At the ML-r2SCAN+rVV10 with HSE06 band edges level, C on O's site in STe2O6 in C2/c (remark: further charges may be stable) shows a (1+/0) thermodynamic transition level above the valence band edge of 1.49 eV.
At the ML-DD-RSH-CAM level, a F dopant on an O site in LaBiCu<sub>2</sub>O<sub>2</sub>Se<sub>2</sub> in P4mm, tetragonal (remark: further charges may be stable) shows a (1+/0) thermodynamic transition level above the valence band edge of 1.25 eV.
At the ML-r2SCAN+rVV10 with HSE06 band edges level, H vacancy in Na4AlNH4 in R3m (remark: further charges may be stable) shows a (1+/0) thermodynamic transition level above the valence band edge of 2.05 eV.
According to ML-DFT-HSE06, a N dopant on an O site in Mg<sub>2</sub>SiO<sub>4</sub> (magnesium orthosilicate) in Imma, orthorhombic (remark: further charges may be stable) has a (1+/0) thermodynamic transition level above the valence band edge of 1.35 eV.
According to ML-r2SCAN with HSE06 band edges, the O self-interstitial in ZrGeO<sub>4</sub> (zirconium germanate) in I4<sub>1</sub>/amd, tetragonal (remark: further charges may be stable) has a (1+/0) thermodynamic transition level above the valence band edge of 1.22 eV.
According to ML-DFT-HSE06, Sn vacancy in Ag40SnSi7O32 in P4mm (remark: further charges may be stable) has a (1+/0) thermodynamic transition level above the valence band edge of 0.26 eV.
At the ML-r2SCAN+rVV10 with HSE06 band edges level, a H interstitial defect in Bi<sub>2</sub>Te<sub>3</sub> (bismuth telluride) in Fmm2, orthorhombic (remark: further charges may be stable) shows a (1+/0) thermodynamic transition level above the valence band edge of 0.67 eV.
According to ML-r2SCAN+rVV10 with HSE06 band edges, a Pt dopant on an Al site in BaGaAlTe<sub>4</sub> in P4/nbm, tetragonal (remark: further charges may be stable) has a (1+/0) thermodynamic transition level above the valence band edge of 0.54 eV.
According to ML-DFT-HSE06, an As dopant on a Ge site in GeS<sub>2</sub> (germanium disulfide) in P2<sub>1</sub>/c, monoclinic (remark: further charges may be stable) has a (1+/0) thermodynamic transition level above the valence band edge of 1.78 eV.
According to ML-DD-RSH-CAM, Si on the In site in In<sub>2</sub>SiSe in I-42d, tetragonal (remark: further charges may be stable) has a (1+/0) thermodynamic transition level above the valence band edge of 1.10 eV.
According to ML-DFT-HSE06, a Sr dopant on a Rb site in RbCu<sub>2</sub>VS<sub>4</sub> in Ama2, orthorhombic (remark: further charges may be stable) has a (1+/0) thermodynamic transition level above the valence band edge of 1.29 eV.
At the ML-r2SCAN with HSE06 band edges level, Sb on Sn's site in Tb3CuSnS7 in P63 (remark: further charges may be stable; 4f levels left out) shows a (1+/0) thermodynamic transition level above the valence band edge of 1.29 eV.
According to ML-DFT-HSE06, an I dopant on an O site in In<sub>2</sub>Ti<sub>2</sub>O<sub>7</sub> in C2/m, monoclinic (remark: further charges may be stable) has a (1+/0) thermodynamic transition level above the valence band edge of 3.95 eV.
At the ML-DFT-HSE06 level, Zr on Sc's site in ScInS2 in P63/mmc (remark: further charges may be stable) shows a (1+/0) thermodynamic transition level above the valence band edge of 0.77 eV.
According to ML-DFT-HSE06, O on N's site in ScAlN2 in Pmc21 (remark: further charges may be stable) has a (1+/0) thermodynamic transition level above the valence band edge of 3.59 eV.
According to ML-r2SCAN with HSE06 band edges, a Cl dopant on an O site in FrNb(AsO<sub>4</sub>)<sub>2</sub> in C2/m, monoclinic (remark: further charges may be stable) has a (1+/0) thermodynamic transition level above the valence band edge of 3.31 eV.
At the ML-r2SCAN+rVV10 with HSE06 band edges level, an In dopant on a Cd site in CdS (cadmium sulfide) in Pnma, orthorhombic (remark: further charges may be stable) shows a (1+/0) thermodynamic transition level above the valence band edge of 2.03 eV.
According to ML-DFT-HSE06, a Zr dopant on a Sc site in Ba<sub>2</sub>ScTaO<sub>6</sub> in Fm-3m, cubic (remark: further charges may be stable) has a (1+/0) thermodynamic transition level above the valence band edge of 4.65 eV.
According to ML-DFT-HSE06, a F dopant on an O site in WO<sub>2</sub>Cl<sub>2</sub> (tungsten dichloride dioxide) in Pmc2<sub>1</sub>, orthorhombic (remark: further charges may be stable) has a (1+/0) thermodynamic transition level above the valence band edge of 2.40 eV.
At the ML-r2SCAN with HSE06 band edges level, La on Ca's site in Ca3Al2As4 in C2/c (remark: further charges may be stable) shows a (1+/0) thermodynamic transition level above the valence band edge of 1.52 eV.
At the ML-DFT-HSE06 level, In on N's site in ThHfN2Te in I-4m2 (remark: further charges may be stable) shows a (1+/0) thermodynamic transition level above the valence band edge of 1.18 eV.
At the ML-r2SCAN with HSE06 band edges level, a vacancy on the F sublattice in SrCuSF in P4/nmm, tetragonal (remark: further charges may be stable) shows a (1+/0) thermodynamic transition level above the valence band edge of 2.08 eV.
At the ML-DFT-HSE06 level, a Si dopant on a Ga site in LaGaO<sub>3</sub> (lanthanum gallate) in Pnma, orthorhombic (remark: further charges may be stable) shows a (1+/0) thermodynamic transition level above the valence band edge of 5.48 eV.
At the ML-r2SCAN with HSE06 band edges level, a Si dopant on an Al site in AlN (aluminum nitride) in P6<sub>3</sub>mc, hexagonal (remark: further charges may be stable) shows a (1+/0) thermodynamic transition level above the valence band edge of 5.37 eV.
At the ML-DFT-HSE06 level, F vacancy in ZnCa3F8 in I-4c2 (remark: further charges may be stable) shows a (1+/0) thermodynamic transition level above the valence band edge of 6.63 eV.
At the ML-DD-RSH-CAM level, a vacancy on the S sublattice in LiBePS<sub>4</sub> in Pmmn, orthorhombic (remark: further charges may be stable) shows a (1+/0) thermodynamic transition level above the valence band edge of 1.29 eV.
According to ML-r2SCAN with HSE06 band edges, interstitial Pb in PbSi26C27 in F-43m (remark: further charges may be stable) has a (1+/0) thermodynamic transition level above the valence band edge of 2.03 eV.
At the ML-DFT-HSE06 level, a vacancy on the Cs sublattice in CsNb<sub>3</sub>O<sub>8</sub> in Cmcm, orthorhombic (remark: further charges may be stable) shows a (1+/0) thermodynamic transition level above the valence band edge of 0.60 eV.
At the ML-DFT-HSE06 level, a vacancy on the F sublattice in SrMnSiSF<sub>5</sub> in P2<sub>1</sub>/m, monoclinic (remark: further charges may be stable) shows a (1+/0) thermodynamic transition level above the valence band edge of 1.84 eV.
According to ML-DFT-HSE06, N on O's site in Au2(SeO3)2(SeO4) in Cmc21 (remark: further charges may be stable) has a (1+/0) thermodynamic transition level above the valence band edge of 1.35 eV.
At the ML-DD-RSH-CAM level, H vacancy in C10H14Bi2CdCl4N2O4 in P-1 (remark: further charges may be stable) shows a (1+/0) thermodynamic transition level above the valence band edge of 3.62 eV.
At the ML-r2SCAN with HSE06 band edges level, a Cr dopant on an Al site in β-strontium aluminate in P6<sub>3</sub>, hexagonal (remark: further charges may be stable) shows a (1+/0) thermodynamic transition level above the valence band edge of 3.56 eV.